# Neural-network predictions for real and hypothetical materials

Cu(111) on Y2Si2O7(110) (thortveitite structure) was studied in ML-r²SCAN+rVV10 with HSE06 band edges, where its electron barrier height equals 2.59 eV. sodium lithium silver iodide (NaLiAg₂I₄) (space group I-4, #82) was studied in ML-r²SCAN+rVV10, where its average electron effective mass equals 0.30 m_e. Si-La-Sc-O glass (cation ratio Si:La:Sc = 45:38:17) was studied in ML-HSE06 (remark: a learned potential made the glass), where its predicted band gap (tail states included) equals 5.70 eV. a 4H-CdBr₂(0001) [4H polytype]/hexagonal InN(0001)A stack was studied in ML-r²SCAN+rVV10 with HSE06 band edges, where its VBM of CdBr₂ relative to InN equals -1.79 eV.